Calculated results with some random noise added

| compound | symmetry | case | theory | remark | result |
|---|---|---|---|---|---|
| monoclinic ZrO2 | No. 14 | H_i-O_i pair | approximate HSE06 hybrid DFT | - | binding energy (positive if they attract) (between neutral defects) 2.88 eV |
| β-Ga2O3 | C2/m | Si on Ga's site next to Ti on Ga's site | approximate HSE06 hybrid DFT | - | binding energy (positive if they attract) (Fermi level at the conduction band's bottom) 0.14 eV |
| α-Al2O3 | - | Si_Al-Va_O pair | approximate HSE06 hybrid DFT | Si_Al–v_O can rearrange into a lower defect | binding energy (positive if they attract) (Si_Al(+1) + v_O(+2) → Si_Al–v_O(+3)) -0.77 eV |
| wurtzite ZnO | - | Si_Zn-Si_Zn pair | approximate HSE06 hybrid DFT | Si_Zn–Si_Zn(+4) may not be converged | binding energy (positive if they attract) (Si_Zn(+2) + Si_Zn(+2) → Si_Zn–Si_Zn(+4)) -2.06 eV |
| cubic diamond (C) | - | Mg_C-P_C pair | approximate HSE06 hybrid DFT | - | binding energy (positive if they attract) (Mg_C(0) + P_C(+1) → Mg_C–P_C(+1)) 1.77 eV |
| 2H-WS2 | - | Ta_W-Va_S pair | approximate HSE06 hybrid DFT | - | binding energy (positive if they attract) (Fermi level at mid-gap) 0.13 eV |
| zinc-blende GaP | F-43m | Cd on Ga's site next to Te on P's site | approximate HSE06 hybrid DFT | - | binding energy (positive if they attract) (Fermi level at the conduction band's bottom) 0.59 eV |
| beta-Si3N4 | No. 176 | C_N-H_i pair | approximate HSE06 hybrid DFT | - | binding energy (positive if they attract) (between neutral defects) 4.04 eV |
| InGaZnO4 | P2/m | Al on Zn's site next to Sn on In's site, an ordered alloy | approximate HSE06 hybrid DFT | - | binding energy (positive if they attract) (Fermi level at mid-gap) -0.64 eV |
| cubic Sc2O3 | No. 206 | F_O-Va_Sc pair | approximate HSE06 hybrid DFT | the host may rearrange around F_O–v_Sc(+2); the host may rearrange around v_Sc(+1) | binding energy (positive if they attract) (F_O(+1) + v_Sc(+1) → F_O–v_Sc(+2)) 0.67 eV |
| zinc-blende Si0.5Ge0.5 | - | As_Si-Ga_Si pair, an ordered alloy | approximate HSE06 hybrid DFT | As_Si–Ga_Si(0) can rearrange into a lower defect | binding energy (positive if they attract) (As_Si(+1) + Ga_Si(-1) → As_Si–Ga_Si(0)) 0.24 eV |
| diamond cubic Si | - | S_Si-Ni_i pair | approximate HSE06 hybrid DFT | S_Si–Ni_i(-1) has rearranged away from the named sites | binding energy (positive if they attract) (Fermi level at the conduction band's bottom) 0.46 eV |